ML-r2SCAN and r2SCAN+rVV10 predicts that lead(II) fluoride (PbF<sub>2</sub>) in P2<sub>1</sub>2<sub>1</sub>2<sub>1</sub>, orthorhombic has an ε<sub>s</sub> of 22.7.